# Neural-network predictions (not first-principles results)

Crystal	Space group	Functional	Estimated energy gap [eV]
Th2NiCoSn2	P-4m2	ML-hybrid DFT (HSE06)	0.06